None of the values below was calculated or measured; each is a machine-learned estimate of what the named method would yield. Some random noise has been added.

The binding energy for a single Li atom replacing Ge immediately neighbouring an extra S atom between lattice sites in rutile GeO2 (remark: all defects neutral), according to surrogate HSE06, is 6.7 eV.
The surrogate HSE06 binding energy for the nearest-neighbour pair of Ru on the In sublattice and the Sc_In substitutional defect in zinc-blende InP (remark: all defects neutral) is about 0.2 eV.
For a system consisting of a pair of adjacent defects in zinc-blende GaP comprising the Mn_i defect and the Cu-on-Ga substitution (remark: all defects neutral), the surrogate HSE06 binding energy is 2.7 eV.
When the nearest-neighbour pair of an interstitial Nb atom and the Cr_i defect in rutile GeO2 is treated with surrogate HSE06, the neutral-pair binding energy (positive when the pair is more stable than its separate neutral parts) is about 0.3 eV.
We consider the nearest-neighbour configuration of the Zn monovacancy and one vanadium atom in place of a host Ga atom in crystalline InGaZnO4, with Ga and Zn ordered in rows, for which the surrogate HSE06 association energy (energy released on pairing, with all species neutral) is 3.9 eV.
We consider bulk 2H-MoS2 containing the C_i defect and one S atom in an interstitial position as nearest neighbours, for which the surrogate HSE06 pairing energy (isolated neutral defects minus neutral pair, positive if bound) is 0.7 eV.
